Machine-learning estimates, not calculations

Calculations on a fcc platinum(111)/hexagonal perovskite Ba5Nb4O15(0001) junction with ML-predicted r2SCAN+rVV10 (remark: this method failed a lab check: work of separation) yield a work of separation (WoS) of 0.8 J m⁻².

With ML-predicted r2SCAN+rVV10, we obtain for I4/mmm TiH2(112) on Cmcm Hf3AlN(021) a work of separation (WoS) of 2.5 J m⁻².

Calculations on a tetragonal zirconium monosulfide (001)/hexagonal strontium(10-10) junction with ML-predicted r2SCAN+rVV10 yield a work of separation (WoS) of 1 J m⁻².

Calculations on a hexagonal copper aluminum oxide (10-10)/orthorhombic ruthenium diphosphide (101) junction with ML-predicted r2SCAN+rVV10 yield a work of separation (WoS) of 1.1 J m⁻².

With ML-predicted r2SCAN+rVV10, we obtain for a hexagonal zirconium diboride (11-20)/cubic scandium antimonide (100) junction a work of separation (WoS) of 2.1 J m⁻².

Calculations on an anti-ThCr2Si2-type La2BiO2(103)/orthorhombic barium zinc oxysulfide (010) junction with ML-predicted r2SCAN+rVV10 (remark: this method failed a lab check: work of separation) yield a work of separation (WoS) of 0.6 J m⁻².

Calculations on an orthorhombic beryllium silicon nitride (010)/half-Heusler ThNiSn(110) junction with ML-predicted r2SCAN+rVV10 yield a work of separation (WoS) of 1.9 J m⁻².

With ML-predicted r2SCAN+rVV10, we obtain for Cmcm Zr3AlN(010) on P6222 NbSi2(10-10) a work of separation (WoS) of 3.9 J m⁻².

Calculations on Pm-3m NdB6(111) on Fd-3m YNi2(111) with ML-predicted r2SCAN+rVV10 yield a work of separation (WoS) of 2.7 J m⁻².

With ML-predicted r2SCAN+rVV10, we obtain for a perovskite NdRhO3(100)/cubic gallium nitride (110) junction a work of separation (WoS) of 2.4 J m⁻².

With ML-predicted r2SCAN+rVV10, we obtain for a cubic LaCd(100)/hexagonal tantalum disilicide (10-10) junction a work of separation (WoS) of 3.3 J m⁻².

With ML-predicted r2SCAN+rVV10, we obtain for P63/mmc Ta2GaC(0001) on C2/m As2Te3(100) (remark: this method failed a lab check: work of separation) a work of separation (WoS) of 3.1 J m⁻².